{"formula": "SrHCl", "sg": "P4/nmm", "xc": "ML-r2SCAN", "electronic permittivity": 3.3}
{"formula": "PtYHf3N4", "sg": "I4cm", "xc": "ML-r2SCAN", "bulk modulus [GPa]": 222}
{"formula": "K2LaHoC4O12", "sg": "C2/c", "case": "(101) surface", "xc": "ML-r2SCAN", "surface energy [J/m²]": 0.5}
{"formula": "amorphous Ge26As2Te72", "xc": "ML-r2SCAN+rVV10", "remark": "a learned potential made the glass", "formation energy [eV/atom]": 0.1}
{"formula": "monoclinic Zr2Os2Zn3", "sg": "C2/m", "xc": "ML-r2SCAN", "shear modulus [GPa]": 59}
{"formula": "amorphous Al43W37B20 oxynitride with 42% N", "xc": "ML-r2SCAN+rVV10", "remark": "a learned potential made the glass", "Young's modulus [GPa]": 125}
{"formula": "hexagonal Hf", "sg": "P63/mmc", "case": "dilute Ag dopant", "xc": "ML-r2SCAN", "heat of solution from its element [eV]": 0.4}
{"formula": "orthorhombic GdHf2O5", "sg": "Pbam", "xc": "ML-r2SCAN+U and HSE06", "static dielectric constant": 20}